# Neural-network predictions for real and hypothetical materials

compound; symmetry; functional; estimated band-gap energy [eV]
CCsO3; P-1; ML-HSE; 5.7